Provenance: each value below was estimated by a machine-learned model emulating the named method, and none was calculated or measured. Some random noise has been added.

Modelling an interstitial Nb atom paired with a Hf substitutional (Nb_i–Hf_Ge) in α-Ge with surrogate HSE, one finds that the binding energy (positive if they attract) (between neutral defects) is 1.4 eV.
This section concerns an extra Ta atom between lattice sites trapped by a vacancy with two S on neighbouring lattice sites in germanium, whose interstitial trapping energy (energy before capture minus energy after, neutral charge states throughout) in surrogate HSE is about 2.6 eV.
This section concerns a complex of a W interstitial defect and substitutional vanadium on the Ge site in zinc-blende SiGe (an ordered alloy), whose pair binding energy for neutral pair from neutral constituents (energy cost of separating the pair) in surrogate HSE is 1.9 eV.
At the surrogate HSE level, the binding energy Eb (positive = bound) for neutral defects for S_Si–Cr_i in zinc-blende Si0.5Ge0.5 (ordered alloy phase) is 0.48 eV.
We consider interstitial Co held at a vacancy with two As on neighbouring lattice sites in diamond cubic Si, for which the surrogate HSE trap binding energy (last interstitial only, all species neutral, positive if trapped) is about 3.45 eV.
Surrogate HSE | a defect pair of a substitutional Bi dopant and a substitutional Ag dopant in diamond cubic Si | complex binding energy for neutral pair from neutral constituents (isolated defects minus complex) | 1.3 eV
Based on surrogate HSE, the Eb (neutral defects, positive = bound) for Be on Si's site next to interstitial vanadium in diamond cubic Si (Fd-3m) is estimated at 2.2 eV.
Evaluating the binding energy Eb (energy cost of separating the pair) for neutral defects for the Ru_i-Mg_Si associate in silicon (Si) with surrogate HSE gives 2.0 eV.
Going by surrogate HSE, the binding energy (positive if they attract) (between neutral defects) for the Mg_Si–W_Ge complex in zincblende Si0.5Ge0.5 (ordered alloy) should be 0.78 eV.
If you need the neutral-interstitial binding energy for an extra Ti atom between lattice sites bound to a monovacancy with two Bi substituted in its first shell in diamond-cubic Ge (Fd-3m, cubic), surrogate HSE gives about 1.67 eV.
Surrogate HSE puts the binding energy (positive if they attract) (between neutral defects) for S on Si's site next to interstitial N in diamond cubic Si (Fd-3m) at about 1.85 eV.
Note on a Hf<sub>i</sub>-N<sub>i</sub> pair in diamond cubic silicon (Fd-3m): association energy for neutral defects (positive = bound) with surrogate HSE is 1.9 eV.
Next is the complex formed when interstitial O joins a single B3V defect in diamond cubic Si (Fd-3m) (remark: all defects neutral), where surrogate HSE puts the incremental interstitial binding energy at about 2.1 eV.
Note on germanium containing Cl at an interstitial site attached to a vacant site bordered by one Bi in substitutional positions: neutral-interstitial binding energy with surrogate HSE is 2.3 eV.
Note on the complex formed when interstitial Cr joins a cluster of one Sb substituted next to a vacancy in diamond-cubic Ge (No. 227): neutral-interstitial binding energy with surrogate HSE is 3.1 eV.
